{"compound": "amorphous Hf43Co32Ta25 oxynitride with 24% N", "method": "ML-r²SCAN", "remark": "a learned potential made the glass", "static dielectric constant": 21}
{"compound": "In0.625Al0.0625Ga0.3125P/In0.5Al0.5As0.875Sb0.125 heterojunction, pseudomorphic on GaAs0.9375Sb0.0625(001)", "method": "ML-HSE06 + spin-orbit coupling", "remark": "this method failed a lab check", "hole barrier from the first layer into the second [eV]": -0.6}